These calculated values have been blurred a little, so none is exact

Crystal	Symmetry	Case	Theory	Remark	Result
4H-silicon carbide	-	Cl_C-P_C complex	approximate HSE06	-	binding energy (positive if they attract) (between neutral defects) 1.16 eV
sapphire (alumina)	-	C_Al-Hᵢ complex	approximate HSE06	the host may rearrange around C_Al–H_i(-3); the host may rearrange around C_Al(-2)	binding energy (positive if they attract) (C_Al(-2) + H_i(-1) → C_Al–H_i(-3)) 3.2 eV
2H-WS2	P63/mmc	N on S's site next to Ta on W's site	approximate HSE06	-	binding energy (positive if they attract) (N_S(0) + Ta_W(-1) → N_S–Ta_W(-1)) -0.12 eV
rhombohedral perovskite lanthanum aluminate	-	N_O-V_Al complex	approximate HSE06	-	binding energy (positive if they attract) (N_O(0) + v_Al(-3) → N_O–v_Al(-3)) -0.38 eV
ZnO (zinc oxide)	-	Ag_Zn-Sn_Zn complex	approximate HSE06	-	binding energy (positive if they attract) (between neutral defects) 2.23 eV
wurtzite AlN	P63mc	Mg on Al's site next to Sc on Al's site	approximate HSE06	-	binding energy (positive if they attract) (between neutral defects) -0.13 eV
monoclinic zirconia	P2₁/c, No. 14	V_O-Hᵢ complex	approximate HSE06	the atom fills the vacancy	binding energy (positive if they attract) (v_O(0) + H_i(+1) → v_O–H_i(+1)) 3.06 eV
rutile germanium dioxide	-	As_Ge-Hᵢ complex	approximate HSE06	-	binding energy (positive if they attract) (As_Ge(+1) + H_i(+1) → As_Ge–H_i(+2)) -0.38 eV
bixbyite indium oxide	-	Ga_In-Fᵢ complex	approximate HSE06	Ga_In–F_i(+1) can rearrange into a lower defect; Ga_In–F_i(+1) is lower with its parts further apart; Ga_In–F_i can rearrange into a lower defect; F_i(+1) can rearrange into a lower defect; F_i can rearrange into a lower defect	binding energy (positive if they attract) (Ga_In(0) + F_i(+1) → Ga_In–F_i(+1)) -0.33 eV
Si (silicon)	-	As_Si-Oᵢ complex	approximate HSE06	-	binding energy (positive if they attract) (As_Si(+1) + O_i(0) → As_Si–O_i(+1)) 0.12 eV
β-Ga2O3	C2/m	Ca on Ga's site next to N on O's site	approximate HSE06	-	binding energy (positive if they attract) (Fermi level at the host's own trapped hole's level) 0.94 eV
monoclinic InGaZnO₄ (IGZO)	P2/m, No. 10	Si_Ga-Hᵢ complex, an ordered alloy	approximate HSE06	-	binding energy (positive if they attract) (between neutral defects) 0.46 eV
cubic Sc2O3	Ia-3	F on O's site next to a vacancy of O	approximate HSE06	-	binding energy (positive if they attract) (Fermi level at the conduction band's bottom) -0.07 eV
ZrSiO4	I41/amd	F on O's site next to P on Si's site	approximate HSE06	some electrons of F_O–P_Si(-4) may be the host's own; the host may rearrange around F_O(-1); some electrons of P_Si(-3) may be the host's own	binding energy (positive if they attract) (F_O(-1) + P_Si(-3) → F_O–P_Si(-4)) 1.67 eV
monoclinic HfZrO₄ (HZO)	Pc, No. 7	C_O-V_O complex, an ordered alloy	approximate HSE06	-	binding energy (positive if they attract) (between neutral defects) 3.25 eV
2H-tungsten diselenide	P6₃/mmc, No. 194	N_Se-Ta_W complex	approximate HSE06	-	binding energy (positive if they attract) (N_Se(0) + Ta_W(-1) → N_Se–Ta_W(-1)) 0.23 eV
GaAs (gallium arsenide)	-	Si_Ga-V_Ga complex	approximate HSE06	v_Ga can rearrange into a lower defect	binding energy (positive if they attract) (Si_Ga(+1) + v_Ga(-2) → Si_Ga–v_Ga(-1)) 0.53 eV
ferroelectric orthorhombic hafnium oxide	-	Hᵢ-Hᵢ complex	approximate HSE06	-	binding energy (positive if they attract) (H_i(+1) + H_i(+1) → H_i–H_i(+2)) 0.06 eV
GaN (gallium nitride)	-	Fe_Ga-In_Ga complex	approximate HSE06	-	binding energy (positive if they attract) (Fe_Ga(0) + In_Ga(0) + h⁺ → Fe_Ga–In_Ga(+1)) 0.18 eV
2H-molybdenum disulfide	-	F_S-Ti_Mo complex	approximate HSE06	-	binding energy (positive if they attract) (F_S(0) + Ti_Mo(-1) → F_S–Ti_Mo(-1)) 1.78 eV
tetragonal tin monoxide	-	Na_Sn-V_Sn complex	approximate HSE06	-	binding energy (positive if they attract) (Fermi level at the conduction band's bottom) -0.25 eV
MgO (magnesium oxide)	-	Ga_Mg-Hᵢ complex	approximate HSE06	-	binding energy (positive if they attract) (Ga_Mg(+1) + H_i(+1) → Ga_Mg–H_i(+2)) -0.4 eV
hexagonal boron nitride	-	Si_B-Si_B complex	approximate HSE06	-	binding energy (positive if they attract) (Si_B(+1) + Si_B(+1) → Si_B–Si_B(+2)) -0.51 eV
alpha-quartz silica	-	Ge_Si-V_O complex	approximate HSE06	Ge_Si–v_O(+2) may not be converged	binding energy (positive if they attract) (Fermi level at the valence band's top) 0.5 eV